Estimates, from a fitted model

Columns: ML-estimated bandgap [eV]; ML-estimated thermal conductivity λ [W/(cm K)]
Sr₃Ga₂SnSe₈, 2.09, 0.0065
Ba₂As₁.₆₅Sb₀.₃₅S₅, 2.04, 0.0069
B₁.₉Al₀.₁S₃ (R-3c), 2.81, 0.0471
Cu12Ge4S13, 1.58, 0.0118
BaLa₂Co₀.₀₁Ni₀.₉₉O₅ (I4/mcm), 2.34, 0.0209
Sr2MgZn2Se5, 2.74, 0.0087
Zr4Cu9Re2Sb3O13, 1.35, 0.0123
CoReH₄C₄N₂O₄, 2.81, 0.0289
KTbZnS₃, 3.22, 0.0168
BaK₂SiS₄, 4.23, 0.0112
CsNa3Li7Bi3F20, 4.96, 0.0102
LiFe₄P₁₂, 0.45, 0.100
beryllium arsenide, 1.33, 0.162
Cd₂Sn₂Sb₃As, 0.09, 0.0193
Ca₀.₅₁Sn₀.₄₉Se, 1.06, 0.0129
K₂ZrFe₃S₆, 0.86, 0.0172
Sr₀.₁Ba₀.₉Y₂NiO₅, 2.32, 0.0260
Li2Si0.6Ge1.4O5, 6.14, 0.0391
La₂SiTeO₄, 2.83, 0.0301
Te₀.₉₈O₀.₀₂, 0.37, 0.0159
Ge₂H₆O, 5.69, 0.0386
Tb₂Ti₀.₁Si₁.₉O₇, 5.06, 0.0367
CaSiAg₂Se₃S (P1), 1.87, 0.00435
Sn₂SbS₁.₆₉Se₀.₃₁I₃, 1.57, 0.00485
Nd1.96Pr0.04SO2, 4.31, 0.058
Hf₀.₁Zr₁.₉SN₂, 2.81, 0.093
NdNb3O9, 3.49, 0.0159
CrAgTe₀.₁Se₁.₉, 0.51, 0.00472
Sm₃MnGaS₇ (P6₃), 2.12, 0.0112
HgAg₂(NbS₃)₂, 1.20, 0.0068
GeTl4Se4, 1.41, 0.00307
As1.9P0.1S3, 2.51, 0.0152